Surrogate-model predictions

ML-HSE06 gives Re on Hf's site next to interstitial Co in monoclinic HfO2 a binding energy (attraction positive) for Re_Hf(-1) + Co_i(0) → Re_Hf–Co_i(-1) of 0.88 eV.